These calculated values have been blurred a little, so none is exact.

As for MoSeTe on PdSe2 (remark: this method failed a lab check: barrier for holes), the hole barrier from PdSe₂ into MoSeTe with approximate r2SCAN+rVV10 with HSE06 band edges comes out at -0.45 eV.
At the approximate HSE06 level, the ε(0/-1) − E_v for carbon replacing nitrogen paired with magnesium replacing boron in h-BN (remark: C_N–Mg_B(-1) has rearranged away from the named sites) is 2.54 eV.
[approximate HSE06] The hole barrier from Si₀.₇₅Ge₀.₂₅ into Si for the heterojunction formed by Si₀.₇₅Ge₀.₂₅ on (001)-oriented Si (remark: the alloy is an ordered stand-in) is about -0.01 eV.
Note on Cu Σ27(115) with C_i at GB site 1 (2× cell): energy of segregation per defect with approximate r2SCAN (VASP, on a learned potential's structure, cutoff ev: 450, mesh ang: 32) is -1.17 eV.
Applied to Ge on (001) Si with Sn substitution for either Ge or Si at the interface (0.84×10¹⁴/cm²), approximate r²SCAN gives the segregation energy from bulk Ge as about -0.1 eV.
Approximate HSE06 + SOC puts the hole barrier from In₀.₃₁₂₅Al₀.₂₅Ga₀.₄₃₇₅As into In₀.₁₈₇₅Ga₀.₈₁₂₅As₀.₈₁₂₅P₀.₁₈₇₅ for In0.3125Al0.25Ga0.4375As/In0.1875Ga0.8125As0.8125P0.1875 on InP(001) at about 0.02 eV.
Approximate r²SCAN upper bound on the 3D migration barrier for diffusion of interstitial phosphorus in α-quartz SiO₂ (q=-1): 1.82 eV.
If approximate r2SCAN+rVV10 with HSE06 band edges is used for the gallium antimonide (110)/strontium metatantalate (001) heterojunction, the resulting electron barrier from SrTa₂O₆ into GaSb is 0.10 eV.
